Estimated by a model fitted to DFT

[ML-estimated r2SCAN+rVV10] CdSe(101̄0) [P6₃mc] on Ba₂ZnN₂(101) [I4/mmm]: work of separation = 1.2 J/m²
[ML-estimated r2SCAN+rVV10] Rh(111) bonded to Co-terminated CoSi(111) (FeSi structure) (remark: this method has passed no lab check, and failed one on pairs that react): work of separation = 4.2 J/m²
[ML-estimated r2SCAN+rVV10] CuGaS₂(110) [I4̄2d] on KNO₃(112̄0) [R3m]: work of separation = 0.4 J/m²
[ML-estimated r2SCAN+rVV10] Co₂B(101) [I4/mcm] on BaPbO₃(110) [Imma] (remark: this method failed a lab check: work of separation): work of separation = 2.4 J/m²
[ML-estimated r2SCAN+rVV10] Ni₂Ge(001) [Pnma] on NaHoS₂(0001) [R3̄m] (remark: this method failed a lab check: work of separation): work of separation = 0.9 J/m²
[ML-estimated r2SCAN+rVV10] Mo₅Ge₃(110) [I4/mcm] on ScNi₂(110) [Fd3̄m]: work of separation = 4.2 J/m²
[ML-estimated r2SCAN+rVV10] P6/mmm YSi2(10-10) on P-3m1 Ag2F(10-10): work of separation = 2 J/m²
[ML-estimated r2SCAN+rVV10] Cd(101̄0) [P6₃/mmc] on Nb₃Ge(110) [Pm3̄n]: work of separation = 2.7 J/m²
[ML-estimated r2SCAN+rVV10] FePd(101) [P4/mmm] on RuAl(110) [Pm3̄m]: work of separation = 4 J/m²
[ML-estimated r2SCAN+rVV10] V₃Si(110) [Pm3̄n] on Ru(101̄0) [P6₃/mmc]: work of separation = 5.7 J/m²
[ML-estimated r2SCAN+rVV10] P42/mnm SnO2(110) on Fm-3m Mg2Ge(110): work of separation = 1.7 J/m²
[ML-estimated r2SCAN+rVV10] Mg₂Si(111) [Fm3̄m] on Pr₂O₃(011̄1) [P3̄m1]: work of separation = 1 J/m²